Estimated by a model fitted to DFT

* tetragonal Nb3Si2(111)/rhombohedral Bi2Te3(0001) junction: ML-predicted r2SCAN+rVV10 (remark: this method failed a lab check: work of separation) work of interfacial separation 1.9 J/m^2
* cubic V3Si(100)/hexagonal WC(10-10) junction: ML-predicted r2SCAN+rVV10 work of interfacial separation 5 J/m^2
* cubic NaF(100)/post-perovskite CaPtO3(001) junction: ML-predicted r2SCAN+rVV10 work of interfacial separation 0.6 J/m^2
* orthorhombic PtGe(001)/orthorhombic SiSe2(010) junction: ML-predicted r2SCAN+rVV10 (remark: this method failed a lab check: work of separation) work of interfacial separation 0.4 J/m^2
* hexagonal SrAg5(10-10)/C49 ZrSi2(010) junction: ML-predicted r2SCAN+rVV10 work of interfacial separation 2.3 J/m^2
* Fm-3m Pd(100) on Cmcm V2B3(010): ML-predicted r2SCAN+rVV10 work of interfacial separation 4.8 J/m^2
* tetragonal HgCdTe2(001) [zincblende (100)]/NaCl-type NaI(110) junction: ML-predicted r2SCAN+rVV10 work of interfacial separation 0.3 J/m^2
* hexagonal PtSn(10-10)/hexagonal Ti2AlC(0001) junction: ML-predicted r2SCAN+rVV10 work of interfacial separation 3.4 J/m^2